According to ML-r²SCAN+rVV10 with HSE06 band edges, La on Hg's site in HgCd3Te4 [P-43m] (remark: further charges may be stable) has a transition level above valence band (+1/0) of 1.10 eV. According to ML-HSE06, P on Ge's site in Ge2ON2 [Cmc21] (remark: further charges may be stable) has a transition level above valence band (+1/0) of 4.19 eV. At the ML-HSE06 level, Y on Sr's site in SrLaAsSe [R3m] (remark: further charges may be stable) shows a transition level above valence band (+1/0) of 1.31 eV. According to ML-r²SCAN with HSE06 band edges, an Al_Mg center in ordered Mg0.75Zn0.25O [P-43m] (remark: further charges may be stable) has a transition level above valence band (+1/0) of 4.33 eV.